{"compound": "Ga3Hf2Mg3", "space_group": "Pmmm, orthorhombic", "method": "ML-r2SCAN", "Young's modulus [GPa]": 156}
{"compound": "Ni5SnO4(BO3)2", "space_group": "Pnma", "method": "ML-r2SCAN+U", "Young's modulus [GPa]": 209}